Estimated by a model fitted to DFT

formula	space group	case	theory	result
monoclinic HfO2	P21/c	Ba on Hf's site next to P on Hf's site	surrogate HSE06	binding energy (positive if they attract) (Ba_Hf(-2) + P_Hf(-1) → Ba_Hf–P_Hf(-3)) 0.54 eV
2H-MoS2	P63/mmc	Ni–Ca defect pair (Ni_i–Ca_Mo)	ML-HSE06	binding energy (positive if they attract) (Fermi level at the conduction band's bottom) 0.47 eV